crystal  space group  system  functional  activation barrier for hopping [eV]
CHfNTa  No. 186  vacancy-mediated N self-diffusion, path: the easiest  ML-r²SCAN on a learned potential's paths  4.01
O12Sc2Se4Sr  No. 2  vacancy-mediated Sr self-diffusion, ion charge: 2, path: the easiest  ML-HSE06 on a learned potential's paths  1.12
Ac2SnTe  P4/mmm  Te migration by the interstitial mechanism, path: the easiest  ML-HSE06 on a learned potential's paths  0.60
N34Si17Sr16  No. 216  vacancy-mediated Sr self-diffusion, path: the easiest  ML-r²SCAN on a learned potential's paths  1.94
AsPt5Zn  No. 123  As hopping between interstitial positions, path: the easiest  ML-r²SCAN on a learned potential's paths  1.24
MgRh2Y  No. 230  Rh hopping between interstitial positions, path: the easiest  ML-r²SCAN on a learned potential's paths  0.34
MnO6PoSr  No. 149  vacancy-mediated Po self-diffusion, ion charge: 2, path: the easiest  ML-HSE06 on a learned potential's paths  2.22
CaO9P3Tl  No. 188  vacancy-mediated Tl self-diffusion, ion charge: 1, path: the easiest  ML-HSE06 on a learned potential's paths  0.86
Ba4O12Si3Zr  No. 107  vacancy-mediated O self-diffusion, ion charge: -2, path: the easiest  ML-r²SCAN on a learned potential's paths  0.61
Br6CoCs2Na  No. 71  vacancy-mediated Br self-diffusion, ion charge: -1, path: the easiest  ML-r²SCAN+U+rVV10 on a learned potential's paths  0.66
CuHfTe2  No. 115  vacancy-mediated Cu self-diffusion, ion charge: 1, path: the easiest  ML-HSE06 on a learned potential's paths  0.89
ZrVN2  P4/mmm  N migration by the vacancy mechanism, path: the easiest  ML-r²SCAN on a learned potential's paths  2.26
Mo3O19V4  No. 11  vanadium hopping between interstitial positions, ion charge: 2, path: the easiest  ML-HSE06 on a learned potential's paths  1.60
PrZnIn3  I4mm  In migration by the vacancy mechanism, path: the easiest  ML-r²SCAN on a learned potential's paths  0.36
As5K2Ni4Se12  No. 189  vacancy-mediated Ni self-diffusion, path: the easiest  ML-r²SCAN+rVV10 on a learned potential's paths  1.14
HfO2  P42/mnm  O migration by the vacancy mechanism, charge: -2, path: the easiest  ML-HSE06 on a learned potential's paths  1.16